Calculated results with some random noise added

According to approximate HSE06, C on the O site paired with an extra, interstitial Li atom in m-HfO2 (remark: the host may rearrange around C_O–Li_i(+7); C_O–Li_i(+7) may not be converged; the host may rearrange around C_O(+6); C_O(+6) may not be converged) has a binding energy of the +7 complex of -1 eV.

At the approximate HSE06 level, C on Si's site next to Si on C's site in 4H-SiC shows a binding energy with pair and constituents neutral of 2.21 eV.

At the approximate r2SCAN level, interstitial Be in the +2 charge state in GaN (wurtzite) shows a migration barrier (within the (0 0 1) plane) of 1.27 eV.